Machine-learning estimates, not calculations

rutile SnO2, 1NN complex of Cu at an interstitial site with the Cr_i defect by ML-predicted HSE06 (remark: shallow levels aren't counted) => +3/+2 charge-state transition energy above the VBM 1.92 eV